| formula | symmetry | method | distance to the next conduction band [eV] |
|---|---|---|---|
| NaScSnN2 | P63mc | ML-r2SCAN+rVV10 | 0.47 |
| monoclinic RbTlGa2Br4 | P2/m, monoclinic | ML-r2SCAN+rVV10 | 0.39 |